Machine-learning estimates, not calculations

cubic scandium fluoride (110) covered by L12 NbIr3(110) / estimated r2SCAN+rVV10 (remark: this method failed a lab check: work of separation) / ideal work of separation (W_sep) 1.37 J/m²
rhombohedral strontium nitride iodide (10-14) covered by chalcopyrite silver gallium telluride (110) / estimated r2SCAN+rVV10 / ideal work of separation (W_sep) 0.67 J/m²
P-6m2 MoC(10-10) on P63/mmc MoS2(0001) / estimated r2SCAN+rVV10 (remark: this method failed a lab check: work of separation) / ideal work of separation (W_sep) 0.65 J/m²
Fm-3m ZrB12(111) on Fm-3m TaC(100) / estimated r2SCAN+rVV10 / ideal work of separation (W_sep) 2.98 J/m²